| formula | space group | functional | remark | highest phonon wavenumber at q = 0 (without LO–TO splitting) [cm^-1] |
|---|---|---|---|---|
| PrNdF<sub>6</sub> | Pmc2<sub>1</sub>, no. 26 | ML-r²SCAN | without LO-TO splitting | 469 |
| DyScSb<sub>2</sub> | Fd-3m, no. 227 | ML-r²SCAN | without LO-TO splitting | 209 |
| Cd<sub>29</sub>In<sub>2</sub>Se<sub>24</sub>S<sub>8</sub> | P-42m, no. 111 | ML-r2SCAN+rVV10 | without LO-TO splitting | 280 |
| Ca<sub>3</sub>Si<sub>3</sub>Bi<sub>2</sub>O<sub>9</sub> | P-1, no. 2 | ML-r2SCAN+U | without LO-TO splitting | 1072 |
| NbSeSCl<sub>2</sub> | C2/m, no. 12 | ML-HSEsol | without LO-TO splitting | 521 |
| Ag<sub>7</sub>CuF<sub>12</sub> | R-3, no. 148 | ML-r2SCAN+U | without LO-TO splitting | 433 |
| NbRhNi | F-43m, no. 216 | ML-r²SCAN | without LO-TO splitting | 237 |
| Mg<sub>31</sub>NiO<sub>32</sub> | Pm-3m, no. 221 | ML-r2SCAN+U | without LO-TO splitting | 612 |
| Ag<sub>2</sub>Cd<sub>2</sub>Mo<sub>3</sub>O<sub>12</sub> | P1, no. 1 | ML-HSE | without LO-TO splitting | 951 |
| KNa<sub>5</sub>AlAs<sub>3</sub> | P2<sub>1</sub>/c, no. 14 | ML-r2SCAN+rVV10 | without LO-TO splitting | 370 |
| LiBa<sub>2</sub>GaS<sub>4</sub> | P2<sub>1</sub>/m, no. 11 | ML-r2SCAN+rVV10 | without LO-TO splitting | 427 |
| BeZn(CrO<sub>4</sub>)<sub>2</sub> | R-3, no. 148 | ML-r²SCAN | without LO-TO splitting | 1048 |
| BaMn<sub>2</sub>Al<sub>3</sub>In<sub>6</sub>Sb<sub>11</sub> | I-4m2, no. 119 | ML-r2SCAN+rVV10 | without LO-TO splitting | 301 |
| VAsO<sub>5</sub> | C2/c, no. 15 | ML-r²SCAN | without LO-TO splitting | 1014 |
| CaMg<sub>2</sub>Ag<sub>2</sub>Au<sub>4</sub>O<sub>10</sub> | I4<sub>1</sub>/amd, no. 141 | ML-r²SCAN | without LO-TO splitting | 671 |
| CaZnCr3P5O19 | P-1 | ML-r2SCAN+U | without LO-TO splitting | 1229 |